Calculated results with some random noise added

Formula  System  Method  Remark  Result
3C-SiC  complex of nitrogen replacing a carbon atom and an O_C substitution  approximate HSE06  -  binding energy with the Fermi level at mid-gap -0.95 eV
SiGe, ordered as zinc blende (the real alloy is random)  F interstitial next to a single Sb atom replacing Si  approximate HSE06  F_i can rearrange into a lower defect  binding energy, neutral complex from neutral partners 1.88 eV
wurtzite GaN  Be_Ga substitution paired with a H interstitial  approximate HSE06  -  complex binding energy for total charge 0 1.71 eV
c-BN  complex of C replacing a N atom and substitutional O on the N sublattice  approximate HSE06  -  binding energy (positive if they attract) (C_N(-1) + O_N(+1) → C_N–O_N(0)) 0.71 eV